Output of a DFT surrogate for known or invented materials (not first-principles results).

Crystal; Space group; System; Functional; Ionization potential [eV]
CaLa2O4 (110) surface; C2/c, #15; from the bulk band edges; ML-DFT-HSE06; 4.94
tetragonal BaCu2S2 (107) surface; -; from the bulk band edges; ML-r2SCAN+rVV10; 3.64
Al2Se3 (111) surface; P2/m, #10; from the bulk band edges; ML-DFT-HSE06; 6.20
Li4Ca3Si2N6 (11-1) surface; C2/m, #12; from the bulk band edges; ML-DFT-HSE06; 3.44
PbSn3O8; R-3; (0001) surface, from the bulk band edges; ML-DFT-r2SCAN; 8.46
Cd4La2S7 (021) surface; Cmcm, #63; from the bulk band edges; ML-DFT-HSE06; 6.33
CrO(OH); R3m; (01-15) surface, from the bulk band edges; ML-r2SCAN+U; 5.73
AlSi6P; R3m; (11-20) surface, from the bulk band edges; ML-DFT-HSE06; 5.30